Estimates for ideal, clean interfaces

| formula | theory | ideal work of separation [J m-2] |
|---|---|---|
| cubic ScAl3 (110)/tetragonal CuAl2 (110) | ML-estimated r²SCAN+rVV10 | 2.56 |
| fcc Cu (111)/CsCl-type TbZn (110) | ML-estimated r²SCAN+rVV10 | 2.77 |